| Crystal | Space group | Functional | Drude plasma frequency [eV] |
|---|---|---|---|
| BaCa2Cu2La6 | #5 | ML-r2SCAN | 1.59 |
| Ca2Ga6Y | #191 | ML-r2SCAN | 4.04 |
| C2GeSiTi4 | #187 | ML-r2SCAN | 4.30 |
| Y4Ge5Au | I422 | ML-r2SCAN | 2.86 |
| Ca8Pd2Ga | Cm | ML-r2SCAN | 2.17 |
| Ag3As12Ca8Ir12P4Pt | #115 | ML-r2SCAN | 2.94 |
| HoMn4In8 | I4/mmm | ML-r2SCAN | 3.10 |
| Cu8GeSc3 | #156 | ML-r2SCAN | 2.85 |
| Al4Fe2GaSc6 | #2 | ML-r2SCAN | 2.00 |
| Y2TcC3 | Pbam | ML-r2SCAN | 2.67 |
| Ba3Cd3Pd | #12 | ML-r2SCAN | 2.37 |
| Co2Sn4Zr | #166 | ML-r2SCAN | 3.42 |
| Ag7Al3La2 | #10 | ML-r2SCAN | 4.33 |
| Ca2ScGeS5 | Cmc21 | ML-r2SCAN+rVV10 | 2.37 |
| AgAu2Cu2Ga3Sr2 | #8 | ML-r2SCAN | 4.73 |
| Ca2Ir2Y3 | #12 | ML-r2SCAN | 2.40 |